ML-r2SCAN+rVV10 predicts that cesium bismuth chloride (CsBiCl4) (space group #15) has a bulk modulus K of 13.9 GPa.
ML-DFT-r2SCAN gives copper magnesium tungsten sulfide (Cu13Mg3WS16) (space group #164) a bulk modulus K of 76 GPa.
ML-r2SCAN+rVV10 gives cesium thallium bromide (CsTl3Br8) (space group #164) a bulk modulus K of 12.4 GPa.
ML-DFT-r2SCAN gives BeGa8La5Os3Si4 (space group #115) a bulk modulus K of 101 GPa.
ML-DFT-r2SCAN predicts that lanthanum titanium niobium oxide (LaTiNbO6) (space group #163) has a bulk modulus K of 147 GPa.
ML-r2SCAN+rVV10 predicts that As4Se4Sr3 (space group #31) has a bulk modulus K of 34.1 GPa.
ML-r2SCAN+rVV10 gives C3H6N4O3 (space group #15) a bulk modulus K of 19.3 GPa.
ML-DFT-r2SCAN gives Ba9InPd4Si (space group #6) a bulk modulus K of 21.2 GPa.
ML-DFT-r2SCAN gives YAuZn2Al (space group Imm2) a bulk modulus K of 97 GPa.
ML-DFT-r2SCAN predicts that intermetallic Ti2VNi3 (space group #62) has a bulk modulus K of 175 GPa.
ML-DFT-r2SCAN predicts that Ca5Cu4 (space group C2/m) has a bulk modulus K of 32.9 GPa.
ML-DFT-r2SCAN predicts that intermetallic CeRh2Al20 (space group #227) has a bulk modulus K of 106 GPa.
ML-r2SCAN+rVV10 gives LaSScSe2 (space group #62) a bulk modulus K of 75 GPa.
ML-r2SCAN+rVV10 gives BLa3S6 (space group #36) a bulk modulus K of 64 GPa.
ML-DFT-r2SCAN gives Al2C3HgV6Zn (space group #156) a bulk modulus K of 161 GPa.
ML-DFT-r2SCAN gives sodium nickel chromium sulfide (Na3NiCr3S8) (space group #166) a bulk modulus K of 56 GPa.